Surrogate-model predictions

* diamond cubic Si (space group Fd-3m), Ga on Si's site next to interstitial Be: ML-estimated DFT-HSE06 Eb for neutral pair from neutral constituents (energy cost of separating the pair) 1.17 eV
* wurtzite AlN (space group P63mc), Zn on Al's site next to Zn on Al's site: surrogate DFT-HSE06 Eb for Zn_Al^{0} + Zn_Al^{+} → (Zn_Al-Zn_Al)^{+} (energy cost of separating the pair) 0.19 eV
* diamond (C), defect pair of Be on a lattice site and a F interstitial defect (Be_C–F_i): ML-estimated DFT-HSE06 Eb for Be_C^{2-} + F_i^{-} → (Be_C-F_i)^{3-} (energy cost of separating the pair) -1.86 eV
* 2H-WSe2 (space group P63/mmc), Sb on W's site next to interstitial Na: ML-predicted DFT-HSE06 Eb for EF at the CBM (energy cost of separating the pair) 0.4 eV
* 4H-SiC (space group P63mc), Ti on Si's site next to interstitial Be: surrogate DFT-HSE06 Eb for EF at the CBM (energy cost of separating the pair) 0.97 eV
* monoclinic ZrO2 (space group P21/c), Si on Zr's site next to Zn on Zr's site: ML-estimated DFT-HSE06 Eb for Si_Zr^{-} + Zn_Zr^{2-} → (Si_Zr-Zn_Zr)^{3-} (energy cost of separating the pair) 0.28 eV
* theta-Al2O3 (space group C2/m), Hf on Al's site next to Nb on Al's site: ML-estimated DFT-HSE06 Eb for Hf_Al^{0} + Nb_Al^{0} → (Hf_Al-Nb_Al)^{0} (energy cost of separating the pair) 0.92 eV
* m-HfO2, defect pair of a substitutional B impurity at the Hf site and a Be interstitial defect (B_Hf–Be_i): surrogate DFT-HSE06 Eb for B_Hf^{0} + Be_i^{2+} → (B_Hf-Be_i)^{2+} (energy cost of separating the pair) 1.48 eV
* rutile (O2Ti), defect pair of a substitutional Zn impurity at the Ti site and a vacant Ti site (Zn_Ti–Va_Ti): ML-DFT-HSE06 Eb for Fermi level at the host's own trapped hole's level (energy cost of separating the pair) 0.65 eV
* A-La2O3, defect pair of a substitutional C impurity at the La site and a substitutional C impurity at the O site (C_La–C_O): surrogate DFT-HSE06 Eb for C_La^{+} + C_O^{6+} → (C_La-C_O)^{7+} (energy cost of separating the pair) 1.64 eV
* HfSiO4 (space group I41/amd), Cu on Hf's site next to Ge on Si's site: ML-DFT-HSE06 Eb for Cu_Hf^{3-} + Ge_Si^{2-} → (Cu_Hf-Ge_Si)^{5-} (energy cost of separating the pair) -1.27 eV
* diamond-cubic Ge (space group Fd-3m), defect pair of As on a lattice site and Au on a lattice site (As_Ge–Au_Ge): ML-predicted DFT-HSE06 Eb for As_Ge^{+} + Au_Ge^{2-} + e⁻ → (As_Ge-Au_Ge)^{2-} (energy cost of separating the pair) 0.93 eV
* zinc-blende CdTe (space group F-43m), defect pair of a substitutional P impurity at the Te site and a substitutional S impurity at the Te site (P_Te–S_Te): ML-estimated DFT-HSE06 Eb for P_Te^{-} + S_Te^{0} → (P_Te-S_Te)^{-} (energy cost of separating the pair) 0.06 eV
* 2H-WS2 (space group P63/mmc), Cl on S's site next to Se on S's site: ML-predicted DFT-HSE06 Eb for EF at the CBM (energy cost of separating the pair) -0.04 eV
* bixbyite In2O3 (space group Ia-3), Mn on In's site next to Te on O's site: surrogate DFT-HSE06 Eb for Mn_In^{2+} + Te_O^{4+} → (Mn_In-Te_O)^{6+} (energy cost of separating the pair) -0.32 eV
* beta-Ga2O3 (space group C2/m), defect pair of a substitutional Fe impurity at the Ga site and a Mn interstitial defect (Fe_Ga–Mn_i): ML-DFT-HSE06 Eb for Fe_Ga^{0} + Mn_i^{+} → (Fe_Ga-Mn_i)^{+} (energy cost of separating the pair) 0.35 eV
* zinc-blende Si0.5Ge0.5 (space group F-43m), defect pair of a substitutional C impurity at the Si site and a Fe interstitial defect (C_Si–Fe_i), ordered alloy structure: estimated DFT-HSE06 Eb for EF at the VBM (energy cost of separating the pair) 0.16 eV
* quartz-type GeO2, defect pair of a substitutional Mo impurity at the Ge site and a F interstitial defect (Mo_Ge–F_i): ML-DFT-HSE06 Eb for Mo_Ge^{0} + F_i^{-} → (Mo_Ge-F_i)^{-} (energy cost of separating the pair) 0.57 eV
* 2H-MoS2 (space group P63/mmc), defect pair of a substitutional Li impurity at the Mo site and a substitutional Mg impurity at the Mo site (Li_Mo–Mg_Mo): ML-DFT-HSE06 Eb for Li_Mo^{0} + Mg_Mo^{0} → (Li_Mo-Mg_Mo)^{0} (energy cost of separating the pair) 1.61 eV
* N2OSi2 (space group Cmc21), defect pair of a substitutional Mg impurity at the Si site and a substitutional Re impurity at the Si site (Mg_Si–Re_Si): estimated DFT-HSE06 Eb for Mg_Si^{2-} + Re_Si^{-} → (Mg_Si-Re_Si)^{3-} (energy cost of separating the pair) -1.03 eV
* α-BeO, defect pair of a substitutional La impurity at the Be site and a substitutional P impurity at the Be site (La_Be–P_Be): ML-predicted DFT-HSE06 Eb for EF at the VBM (energy cost of separating the pair) -2.03 eV
* CuAu-I ordered In0.5Ga0.5As (space group P-4m2), defect pair of a substitutional F impurity at the As site and a Na interstitial defect (F_As–Na_i), ordered alloy structure: estimated DFT-HSE06 Eb for neutral pair from neutral constituents (energy cost of separating the pair) 0.49 eV
* rhombohedral perovskite AlLaO3, defect pair of a substitutional Mg impurity at the Al site and a K interstitial defect (Mg_Al–K_i): surrogate DFT-HSE06 Eb for Mg_Al^{-} + K_i^{+} → (Mg_Al-K_i)^{0} (energy cost of separating the pair) 0.31 eV
* HfZrO4 (space group Pc), Al on Hf's site next to Sr on Zr's site, an ordered alloy: surrogate DFT-HSE06 Eb for neutral pair from neutral constituents (energy cost of separating the pair) 1.39 eV
* wurtzite GaN, defect pair of a Cu interstitial defect and a native N interstitial (Cu_i–N_i): estimated DFT-HSE06 Eb for EF at the VBM (energy cost of separating the pair) -1.03 eV
* zinc-blende InP (space group F-43m), B on In's site next to interstitial Cl: ML-estimated DFT-HSE06 Eb for neutral pair from neutral constituents (energy cost of separating the pair) 0.55 eV
* β-Si3N4 (space group P63/m), Se on N's site next to a vacancy of N: ML-estimated DFT-HSE06 Eb for EF at the VBM (energy cost of separating the pair) -1.21 eV
* cubic CaF2, defect pair of a substitutional Ag impurity at the Ca site and a substitutional Lu impurity at the Ca site (Ag_Ca–Lu_Ca): ML-DFT-HSE06 Eb for Ag_Ca^{0} + Lu_Ca^{+} → (Ag_Ca-Lu_Ca)^{+} (energy cost of separating the pair) 0.17 eV
* alpha-quartz SiO2 (space group P3221), As on Si's site next to interstitial Fe: surrogate DFT-HSE06 Eb for As_Si^{+} + Fe_i^{2+} → (As_Si-Fe_i)^{3+} (energy cost of separating the pair) -2.31 eV
* zinc-blende AlAs, defect pair of a substitutional Cl impurity at the As site and a H interstitial defect (Cl_As–H_i): ML-estimated DFT-HSE06 Eb for Cl_As^{+} + H_i^{-} → (Cl_As-H_i)^{0} (energy cost of separating the pair) 1.12 eV
* zircon (O4SiZr), defect pair of a substitutional Mo impurity at the Zr site and a substitutional Se impurity at the O site (Mo_Zr–Se_O): estimated DFT-HSE06 Eb for EF at the VBM (energy cost of separating the pair) -1.52 eV